Output of a DFT surrogate for possibly hypothetical materials (not first-principles results):

crystal & symmetry & functional & result \\
\hline
RbBaAlF6 & Imma & ML-DFT-HSE06 & predicted band gap 9.01 eV \\
CsP15 & P-1 & ML-r2SCAN+rVV10 & CBM effective mass 1.26 m₀ \\